Properties predicted by machine learning for materials that may not exist (not simulated directly).

Task: estimate the ML-r²SCAN result for a dilute solid solution of gold in fcc rhodium.
Answer: solution enthalpy referenced to the pure solute element 0.79 eV